{"compound": "AlS2", "space_group": "Cm", "method": "ML-r2SCAN+rVV10", "effective mass of holes [m₀]": 1.39}
{"compound": "SrCu2S2", "space_group": "Fddd", "method": "ML-r²SCAN", "effective mass of holes [m₀]": 0.86}